crystal & symmetry & system & functional & remark & result \\
\hline
In0.375Ga0.625As0.4375Sb0.5625/In0.25Al0.75Sb heterojunction on GaSb(001) & - & - & ML-HSE06+SOC & this method failed a lab check & hole barrier from the first layer into the second 0.05 eV \\
Sr3MgO4 & Cmmm, #65 & (201) surface & ML-r2SCAN & - & adsorption energy of Cl by r2SCAN -0.55 eV \\
NbH2/AlGaN2(0001) contact & - & - & ML-r2SCAN with HSE06 band edges & this method failed a lab check & electron barrier 1.91 eV \\
amorphous Hf67Si33 oxynitride with 15% N & - & - & ML-r2SCAN & a learned potential made the glass & static dielectric constant 14.2 \\
PdPt6Zn5 & Cmmm, #65 & - & ML-r2SCAN & - & plasma frequency 5.87 eV \\
V2B3 & Cmcm, #63 & - & ML-r2SCAN & - & shear modulus 245 GPa \\
Li6Ca2ZnSi3Se12 & P-1, #2 & - & ML-r2SCAN+rVV10 & - & energy of formation -1.21 eV/atom \\
Na3HfV2S6 & C2/m, #12 & Na_Hf–Hf_Na double antisite, charge: 0 & ML-r2SCAN & - & energy to exchange two nearby atoms 1.06 eV \\